Estimates only: a machine-learned model predicted what each named method would give, and no value below is a calculation or measurement. Some random noise has been added.

Density functional theory with surrogate hybrid DFT (HSE06) puts the E_b (neutral pair from neutral constituents, > 0 is attractive) for a Va_Hf-Be_Zr pair in HfO4Zr (Pc, No. 7, ordered alloy phase) at 0.69 eV.
The surrogate hybrid DFT (HSE06) functional places the neutral-state binding energy for one B atom adsorbed on the sheet directly beside an extra Al atom on the monolayer in WS2 monolayer at about 1.4 eV.
Note on a complex of a Si-for-O substitution and a N interstitial defect (Si_O–N_i) in cubic diindium trioxide: complex binding energy for neutral defects (positive if bound) with surrogate hybrid DFT (HSE06) is 3.82 eV.
Turning to Zn on Ca's site next to interstitial Al in CaF2 (Fm-3m), the surrogate hybrid DFT (HSE06) pair binding energy (neutral defects, isolated defects minus complex) amounts to about 2.35 eV.
What does surrogate hybrid DFT (HSE06) give for the E_bind (neutral pair from neutral constituents, positive means attraction) of Ba on Cd's site next to O on Te's site in zinc-blende CdTe (F-43m)? 1.12 eV.
Note that the surrogate hybrid DFT (HSE06) binding energy E$_{b}$ (neutral pair from neutral constituents, energy released on pairing) for the Bi$_{\mathrm{O}}$-Nb$_{\mathrm{i}}$ complex in rhombohedral LaAlO$_{3}$ is 4.6 eV.
